compound	space group	functional	electronic density of states N(EF) with SO coupling [per eV per atom]
CeY3Mg6Al3	P4/mmm, tetragonal	ML-r²SCAN	0.536